These calculated values have been blurred a little, so none is exact

1. rhombohedral LaAlO3 in R-3c, rhombohedral, Mg_Al-N_O associate: approximate hybrid DFT (HSE06) E_bind for Fermi level in the middle of the gap (positive means attraction) -0.21 eV
2. zinc-blende InP in F-43m, Be on In's site next to Sn on In's site: approximate hybrid DFT (HSE06) E_bind for neutral pair from neutral constituents (positive means attraction) 1.5 eV
3. α-quartz SiO2 in P3221, trigonal, Ga_Si-P_Si associate: approximate hybrid DFT (HSE06) E_bind for (Ga_Si–P_Si)^+1 from Ga_Si^0 + P_Si^+1 (positive means attraction) 0.59 eV
4. alpha-Al2O3, C_Al-V_Al associate: approximate hybrid DFT (HSE06) (remark: v_Al can rearrange into a lower defect) E_bind for (C_Al–V_Al)^0 from C_Al^+1 + V_Al^-1 (positive means attraction) 1.99 eV
5. Ga1 N1, Mn_Ga-P_N associate: approximate hybrid DFT (HSE06) E_bind for (Mn_Ga–P_N)^0 from Mn_Ga^0 + P_N^0 (positive means attraction) 0.46 eV
6. hexagonal BN, C_B-V_B associate: approximate hybrid DFT (HSE06) (remark: v_B can rearrange into a lower defect) E_bind for (C_B–V_B)^-1 from C_B^0 + V_B^-1 (positive means attraction) 2.8 eV
7. zinc-blende ZnSe in F-43m, vacancy of Zn next to interstitial H: approximate hybrid DFT (HSE06) E_bind for neutral pair from neutral constituents (positive means attraction) 3.21 eV
8. argutite (GeO2), As_Ge-Ga_Ge associate: approximate hybrid DFT (HSE06) E_bind for neutral pair from neutral constituents (positive means attraction) 4.3 eV
9. Cd1 Te1, Ga_Cd-V_Te associate: approximate hybrid DFT (HSE06) E_bind for Fermi level in the middle of the gap (positive means attraction) -0.01 eV
10. 2H-WSe2 in P63/mmc, hexagonal, Mo_W-V_W associate: approximate hybrid DFT (HSE06) E_bind for (Mo_W–V_W)^-2 from Mo_W^0 + V_W^-2 (positive means attraction) 0.18 eV
11. zinc-blende GaAs in F-43m, Cu on Ga's site next to Si on Ga's site: approximate hybrid DFT (HSE06) E_bind for Fermi level in the middle of the gap (positive means attraction) 0.67 eV
12. HfO2 in Pca21, F on O's site next to N on O's site: approximate hybrid DFT (HSE06) E_bind for (F_O–N_O)^-2 from F_O^-1 + N_O^-1 (positive means attraction) 0.16 eV
13. Ge, N_Ge-V_Ge associate: approximate hybrid DFT (HSE06) E_bind for (N_Ge–V_Ge)^-1 from N_Ge^0 + V_Ge^-1 (positive means attraction) 1.33 eV
14. monoclinic ZrO2, Ti_Zr-V_Zr associate: approximate hybrid DFT (HSE06) (remark: the host may rearrange around Ti_Zr–v_Zr(-2); Ti_Zr–v_Zr can rearrange into a lower defect; the host may rearrange around v_Zr(-2); v_Zr can rearrange into a lower defect) E_bind for (Ti_Zr–V_Zr)^-2 from Ti_Zr^0 + V_Zr^-2 (positive means attraction) 0.58 eV
15. rutile SnO2 in P42/mnm, Al on Sn's site next to Zn on Sn's site: approximate hybrid DFT (HSE06) (remark: the host may rearrange around Al_Sn–Zn_Sn(-1)) E_bind for (Al_Sn–Zn_Sn)^-1 from Al_Sn^-1 + Zn_Sn^0 (positive means attraction) 0.78 eV
16. 4H-SiC, Ga_Si-S_C associate: approximate hybrid DFT (HSE06) E_bind for Fermi level in the middle of the gap (positive means attraction) 1.26 eV
17. beta-Si3N4 in P63/m, hexagonal, Ge_Si-Ti_Si associate: approximate hybrid DFT (HSE06) E_bind for neutral pair from neutral constituents (positive means attraction) -0.38 eV
18. diamond cubic Si in Fd-3m, N on Si's site next to Se on Si's site: approximate hybrid DFT (HSE06) E_bind for (N_Si–Se_Si)^0 from N_Si^0 + Se_Si^0 (positive means attraction) 2.33 eV
19. beta-Ga2O3 in C2/m, Mg on Ga's site next to Zn on Ga's site: approximate hybrid DFT (HSE06) E_bind for (Mg_Ga–Zn_Ga)^-1 from Mg_Ga^-1 + Zn_Ga^0 (positive means attraction) -0.22 eV
20. C in Fd-3m, cubic, Sn_C-Sn_C associate: approximate hybrid DFT (HSE06) (remark: Sn_C–Sn_C(+1) may not be converged) E_bind for (Sn_C–Sn_C)^+1 from Sn_C^0 + Sn_C^0 + h⁺ (positive means attraction) -2.4 eV
21. wurtzite BeO in P63mc, B on Be's site next to B on Be's site: approximate hybrid DFT (HSE06) E_bind for (B_Be–B_Be)^-2 from B_Be^-1 + B_Be^-1 (positive means attraction) 2.05 eV
22. bixbyite In2O3 in Ia-3, Mg on In's site next to Mo on In's site: approximate hybrid DFT (HSE06) E_bind for (Mg_In–Mo_In)^+1 from Mg_In^-1 + Mo_In^+2 (positive means attraction) 0.75 eV
23. O1 Zn1, Si_Zn-Si_Zn associate: approximate hybrid DFT (HSE06) (remark: Si_Zn–Si_Zn(+4) may not be converged) E_bind for Fermi level in the middle of the gap (positive means attraction) -2.11 eV
24. wurtzite AlN in P63mc, Si on Al's site next to Zn on Al's site: approximate hybrid DFT (HSE06) E_bind for neutral pair from neutral constituents (positive means attraction) 5.87 eV